Estimates for ideal, clean interfaces

| Crystal | Method | Remark | Work of separation [J/m^2] |
|---|---|---|---|
| Ti₂InN (0001) deposited on HfMo₂ (100) | ML-estimated r²SCAN+rVV10 | - | 4.48 |
| Fm-3m Pt(110) on P4/mbm YB4(100) | ML-estimated r²SCAN+rVV10 | - | 4.56 |
| V₃Si (111) deposited on ScPd₃ (111) | ML-estimated r²SCAN+rVV10 | - | 3.58 |
| rhombohedral trifluoride-structured AlF₃ (101̄0) covered by Cu (111) | ML-estimated r²SCAN+rVV10 | this method failed a lab check: a work of adhesion's change between two substrates | 0.23 |
| P-3m1 CaMg2Sb2(0001) on Pnnm Bi2O2S(021) | ML-estimated r²SCAN+rVV10 | - | 0.93 |
| VB (010) deposited on AlF₃ (011̄2) | ML-estimated r²SCAN+rVV10 | this method failed a lab check: work of separation | 0.84 |
| Ti₈C₅ (011̄2) deposited on BaSnO₃ (100) | ML-estimated r²SCAN+rVV10 | this method failed a lab check: work of separation | 3.41 |
| HfGe₂ (010) deposited on Al (110) | ML-estimated r²SCAN+rVV10 | - | 2.08 |
| P4/mmm CoPt(001) on P-3m1 Ti2O(01-11) | ML-estimated r²SCAN+rVV10 | - | 4.14 |
| PtSe₂ (0001) deposited on Ni₅Ge₃ (110) | ML-estimated r²SCAN+rVV10 | - | 1.36 |
| ferroelectric orthorhombic ZrO₂ (100) deposited on CaPtO₃ (110) | ML-estimated r²SCAN+rVV10 | - | 2.2 |
| YGa₂ (101̄1) deposited on SrS₂ (100) | ML-estimated r²SCAN+rVV10 | this method failed a lab check: work of separation | 1.98 |
| CrB-structured NbB (111) covered by Cu (001) | ML-estimated r²SCAN+rVV10 | this method has passed no lab check, and failed one on pairs that react | 3.4 |
| Sr₂NI (101̄4) deposited on tetragonal BaTiO₃ (210) | ML-estimated r²SCAN+rVV10 | - | 2.15 |
| P-4m2 CdZnTe2(112) [zincblende (110)] on I4/mmm Nd2O2Te(103) | ML-estimated r²SCAN+rVV10 | - | 0.56 |
| NiF₂ (100) deposited on CuRhO₂ (101̄4) | ML-estimated r²SCAN+rVV10 | - | 1.5 |
| Sn (101) deposited on LaB₆ (111) | ML-estimated r²SCAN+rVV10 | - | 0.98 |
| MoGe₂ (001) deposited on BaAg₂ (011) | ML-estimated r²SCAN+rVV10 | - | 1.66 |
| β-W (110) deposited on Re (0001) | ML-estimated r²SCAN+rVV10 | - | 5.49 |
| hexagonal C (0001) deposited on Hf₂N₂S (0001) | ML-estimated r²SCAN+rVV10 | this method failed a lab check: work of separation | 0.42 |
| BaAg₅ (0001) deposited on CsF (100) | ML-estimated r²SCAN+rVV10 | this method failed a lab check: work of separation | 0.48 |
| ZrN (100) deposited on Ba₃SiO₅ (001) | ML-estimated r²SCAN+rVV10 | this method failed a lab check: work of separation | 1.15 |
| P6/mmm YCu5(11-21) on Fm-3m Ar(111) | ML-estimated r²SCAN+rVV10 | this method failed a lab check: work of separation | 0.18 |
| Ta₆S (001) deposited on Ge (111) | ML-estimated r²SCAN+rVV10 | this method failed a lab check: work of separation | 3.37 |
| P4/mmm TiAl(101) on P63/mmc Ti(10-11) | ML-estimated r²SCAN+rVV10 | - | 3.79 |
| Zr (101̄0) deposited on Ru (0001) | ML-estimated r²SCAN+rVV10 | - | 4.93 |
| RuB₂ (001) deposited on Ca₄As₂O (001) | ML-estimated r²SCAN+rVV10 | this method failed a lab check: work of separation | 2.68 |
| Mo (110) deposited on triclinic HfZrO₄ (001) [baddeleyite (001)] | ML-estimated r²SCAN+rVV10 | this method failed a lab check: work of separation | 2.18 |
| Os(0001) on CeO2(111) (fluorite structure) | ML-estimated r²SCAN+rVV10 | this method failed a lab check: a work of adhesion's change between two substrates | 2.07 |
| molybdenum disilicide-structured MoSi₂ (101) covered by Nb (110) | ML-estimated r²SCAN+rVV10 | this method has passed no lab check, and failed one on pairs that react | 4.2 |
| ScB₁₂ (111) deposited on VH₂ (111) | ML-estimated r²SCAN+rVV10 | - | 4.87 |
| P63/mmc Dy(0001) on Pca21 ZrO2(100) | ML-estimated r²SCAN+rVV10 | this method failed a lab check: work of separation | 2.27 |